# Learned estimates of DFT results for materials that may not exist

Q: What does ML-r²SCAN + spin-orbit coupling give for tetragonal Li2BaTiTe4 [#121]?
A: The conduction-band spin splitting is 0.1 meV.

Q: What does ML-r²SCAN + spin-orbit coupling give for tetragonal ordered In0.5Al0.5Se [#122]?
A: The conduction-band spin splitting is 3.2 meV.

Task: estimate the ML-r²SCAN + spin-orbit coupling result for orthorhombic YAuSe2 [#57].
Answer: conduction-band spin splitting 0.0 meV

Q: What does ML-r²SCAN + spin-orbit coupling give for rhombohedral Bi3H3Br2ClF3 [#166]?
A: The conduction-band spin splitting is 0.0 meV.

Q: What does ML-r²SCAN + spin-orbit coupling give for monoclinic Na2Ga2Se3 [#12]?
A: The conduction-band spin splitting is 0.0 meV.

Q: What does ML-r²SCAN + spin-orbit coupling give for monoclinic Mg3Tl15V11O41 [#9]?
A: The conduction-band spin splitting is 5.2 meV.

Task: estimate the ML-r²SCAN + spin-orbit coupling result for orthorhombic Rb6Sn3Sb4Te18As2 [#60].
Answer: conduction-band spin splitting 0.0 meV

Q: What does ML-r²SCAN + spin-orbit coupling give for monoclinic BaBi2Se4 [#11]?
A: The conduction-band spin splitting is 0.0 meV.

Q: What does ML-r²SCAN + spin-orbit coupling give for Rb2HfTe3 [C2/m]?
A: The conduction-band spin splitting is 0.0 meV.

Task: estimate the ML-r²SCAN + spin-orbit coupling result for P4Cl3 [P21/m].
Answer: conduction-band spin splitting 0.0 meV

Task: estimate the ML-r²SCAN + spin-orbit coupling result for triclinic C9H16ClNO5 [#2].
Answer: conduction-band spin splitting 0.0 meV

Task: estimate the ML-r²SCAN + spin-orbit coupling result for monoclinic ordered Rb1.5K0.5MgSn [#6].
Answer: conduction-band spin splitting 1.9 meV